Estimates, from a fitted model

ML-estimated high-frequency dielectric constant
magnesium iron oxide Mg₀.₇₉Fe₀.₂₁O | 3.38
cesium bismuth chloride Cs₅Bi₃Cl₁₄ | 3.38
Te₀.₉S₀.₁ | 21.6
SrCo₂Si₂Rh₂O₁₀ | 4.18
cesium iodide Cs₆I₁₃ | 4.04
HgGa4As4S | 10.6
LaEuSbO | 9.8
P63mc Fe2W3O8 | 5.7
Fe₂Si₃Bi₄O₁₅ | 4.51
MnBi₀.₂₁Sb₁.₇₉Te₄ | 30.0
CBr₂ | 3.61
KI₀.₁O₂.₉ | 2.44
Fe₀.₈Cu₀.₂Sb₂S₄ | 11.0
zirconium hafnium selenide Zr₀.₈₀₁₉Hf₀.₀₀₈₁Se₂ | 9.6
zinc manganese selenide Zn₀.₈Mn₀.₂Se | 6.0
lithium antimonide LiSb₂ | 15.6
O₄PtScYb | 5.2
Sr₂Ti₃B₈S₂₀ | 6.8
neodymium samarium oxide NdSmO₃ | 4.30
gallium lead oxide Ga₄PbO₇ | 3.61
potassium strontium iodide K₂SrI₄ | 3.08
Nd2Ir4O11 | 11.7
BaCdOsO4 | 6.3
RbLu3I9Br | 3.77